Crystal	Space group	Case	Functional	Specific surface energy [J m-2]
ZnHfN2	P3m1	(11-20) surface	ML-r²SCAN+rVV10	1.98
Mg3AgSn2	P4/mmm	(104) surface	ML-r2SCAN	0.55
Ga$_{9}$TiSc$_{2}$(312) slab	P4/mmm, no. 123	-	ML-r2SCAN	0.99
Th$_{2}$K$_{2}$Se$_{5}$(110) slab	Cmc2$_{1}$, no. 36	-	ML-r²SCAN+rVV10	0.50